Machine-learning estimates, not calculations

Within ML-estimated r²SCAN+rVV10, I4/mcm Ir3Si(101) on Pm-3m Cu3Au(111) is found to have a work of separation W_sep of 3.84 J/m2.
Within ML-estimated r²SCAN+rVV10, Ti(0001) on Pb-ended PbTiO3(100) (tetragonal perovskite structure) (remark: this method failed a lab check: a work of adhesion's change between two substrates) is found to have a work of separation W_sep of 1.97 J/m2.